compound; space group; case; functional; remark; result
Au3Y13O24; Cmc21; -; ML-DFT-r2SCAN; -; bulk modulus B 144 GPa
Cu2Si4Se2S7; C2/m; -; ML-r2SCAN+rVV10; -; effective mass of a hole (m*h) 1.87 m_0
indium tungsten oxide (In2WO3); Pmmm; (114) facet; ML-DFT-r2SCAN; -; work function φ 3.82 eV
amorphous La64Si28Y8 oxide; -; -; ML-DFT-r2SCAN; a learned potential made the glass; predicted Eg (with band tails) 4.26 eV